## Mo2C (Pbcn, orthorhombic)
ML-r²SCAN results
absorption cross section per unit volume of a small sphere in water from 700 to 1350 nm: 3.99 μm²/μm³